compound & symmetry & system & functional & remark & result \\
\hline
CaNi$_2$SP & I4mm & - & ML-r2SCAN & - & compression modulus 107 GPa \\
Cu(OCN)$_2$(101) & P$\bar{1}$ & from the bulk band edges & ML-HSE06 & - & VBM depth below vacuum 7.98 eV \\
LaMgZn$_2$In & I$\bar{4}$m2 & - & ML-r2SCAN & - & enthalpy of formation -0.41 eV atom⁻¹ \\
Gd4Ga4O11 & Pm & - & ML-r2SCAN & - & compression modulus 159 GPa \\
Ir(001) on CaO(110) (rock salt structure) & - & - & ML-r²SCAN+rVV10 & this method failed a lab check & ideal work of separation 2.17 J/m² \\
amorphous SiO2/HfO2 with an oxide layer of 50% Po and 50% Ce, at 3.6×10¹⁴ cations/cm² & - & - & ML-r2SCAN & a learned potential made the glass; this method failed a lab check; the HfO2 is largely crystalline & V$_t$ shift -0.716 V \\
CaAu$_2$Al$_2$ & P4/nmm & - & ML-r2SCAN & - & electrical resistivity at 300 K 20.5 μΩ-cm \\
SrCu$_2$TiS$_4$ & I222 & at 300 K & ML-r²SCAN+rVV10 & - & isotopically pure κ$_{ph}$ 0.94 W m-1 K-1 \\
ScTiBr$_4$ & P4/mmm & - & ML-r²SCAN+rVV10 & - & compression modulus 22.5 GPa \\
BiSc$_2$RuO$_8$ & Cmmm & neutral missing Ru atom, Ru-rich & ML-r2SCAN & - & ΔE$_f$ 8.31 eV \\
InAlP (75% In)/CdMgTe (25% Cd) interface on a (110) CdSe$_{0.375}$Te$_{0.625}$ substrate & - & - & ML-HSE06 + SOC & this method failed a lab check & band offset CBM(Cd$_{0.25}$Mg$_{0.75}$Te) − CBM(In$_{0.75}$Al$_{0.25}$P) 1.40 eV \\
non-crystalline germanium aluminum boron silicon oxide (Al/(Ge+Al+B+Si) = 0.27, B/(Ge+Al+B+Si) = 0.23, Si/(Ge+Al+B+Si) = 0.2) & - & - & ML-r²SCAN with HSE06's shift & a learned potential made the glass; this method failed a lab check & estimated Tauc-plot optical bandgap 5.33 eV \\